| compound | space group | theory | E_form [eV per atom] |
|---|---|---|---|
| Fe₈PuRbK₂O₁₄ | P1̄ | ML-r²SCAN | -1.9 |
| Ba₂LaAl₂Si₄Ag₆ | I4/mmm | ML-r²SCAN | -0.4 |